We used a machine-learned model to estimate what the named method would give for every value below; these are not calculations or measurements. Some random noise has been added.

With the ML-r2SCAN functional, the segregation energy (minimum dopant energy over interface sites minus its energy within the semiconductor) for the Pd interstitial located at the SiGe(110)/Yb (fcc) boundary (remark: an idealized interface) works out to -1.7 eV.
In this work, the best-site segregation energy (interface minus semiconductor interior) for Mg occupying one Si site at the interface between ErSi (CrB type) and Si(110) (remark: an idealized interface) at the ML-r2SCAN level is -2.39 eV.
The segregation energy (best interface site versus semiconductor bulk, negative values favour pile-up) that ML-r2SCAN assigns to Pd at an interstitial site at the SiGe(110) face beneath a layer of LaSi2 (remark: an idealized interface) is -2.5 eV.
We report the ML-r2SCAN segregation energy for the Mo_i defect at the buried interface of LaGa2-covered Si(110) (remark: an idealized interface) as about -1.9 eV.
The ML-r2SCAN prediction for the energy of segregation (dopant at the optimal interface site minus dopant in the semiconductor) of substitutional Te on the Si site at the junction of NiSi and SiGe(001) (remark: an idealized interface) is about -1.78 eV.
System: Si on a host lattice site at the Zr3Si2/Ge(111) interface (remark: an idealized interface); functional: ML-r2SCAN; segregation energy (best interface site versus semiconductor bulk, negative values favour pile-up): -0.5 eV.
With the ML-r2SCAN functional, the best-site segregation energy (interface minus semiconductor interior) for interstitial Cl sitting between the ZrSi film and the Si(110) surface (remark: an idealized interface) works out to -2.4 eV.
In the case of Bi on a host lattice site at an interface site in the TiB/Si(001) stack (remark: an idealized interface), the interfacial segregation energy from ML-r2SCAN is -0.8 eV.
Evaluating the segregation energy (energy change on moving the dopant from inside the semiconductor to its most stable interface site) for C on the Si sublattice in the interfacial region of Li/SiGe(110) (remark: an idealized interface) with ML-r2SCAN gives -1.08 eV.
Turning to interstitial Mo where Y5Ge3 meets Ge(111) (remark: an idealized interface), the ML-r2SCAN segregation energy (negative when the best interface site is more stable than a site inside the semiconductor) amounts to -3.3 eV.
The segregation energy per dopant atom obtained with ML-r2SCAN for the Nb3Ge/Si(111) heterointerface hosting the Ta interstitial (remark: an idealized interface) is -3.7 eV.
For reference, the ML-r2SCAN energy of segregation (dopant at the optimal interface site minus dopant in the semiconductor) for the amorphous La2O3/Si(001) heterointerface hosting the Fe_i defect (remark: an idealized interface; a learned potential made the glass) is 0.0 eV.
Property: segregation energy (negative when the best interface site is more stable than a site inside the semiconductor); system: Au at an interstitial site located at the Si(111)/PdGa boundary (remark: an idealized interface); ML-r2SCAN value: about -2.1 eV.
In the ML-r2SCAN description of a single vanadium interstitial where amorphous ScTaO4 meets Si(001) (remark: an idealized interface; a learned potential made the glass), the segregation energy (final minus initial energy as the dopant leaves the semiconductor interior for the best interface site) is -1.6 eV.
Property: best-site segregation energy; system: one Sn atom in place of a host Si atom placed at the Ru2Si-on-SiGe(001) interface (remark: an idealized interface); ML-r2SCAN value: about -0.04 eV.
The interfacial segregation energy (energy at the preferred interface site, taking the semiconductor interior as zero) obtained with ML-r2SCAN for interstitial Mo placed at the Hf5Si3-on-Ge(111) interface (remark: an idealized interface) is -2.54 eV.
ML-r2SCAN puts the segregation energy (best interface site versus semiconductor bulk, negative values favour pile-up) for substitutional N on the Si site at the interface of Si(001) with an overlayer of Pd2As (remark: an idealized interface) at -2.3 eV.
ML-r2SCAN | interstitial Fe at the junction of WSi2 and Ge(110) (remark: an idealized interface) | segregation energy | -3.1 eV
